## BeCdSi$_{2}$As$_{4}$ in I$\bar{4}$, point defect Ag$_{\mathrm{Cd}}$
an ML model of the study of a defect (r2SCAN, against HSE06's band edges) results
remark: further charges may be stable
E$_{f}$(defect) at E$_{F}$ = (E$_{V}$ + E$_{C}$)/2 for the most favorable chemical potentials: 0.08 eV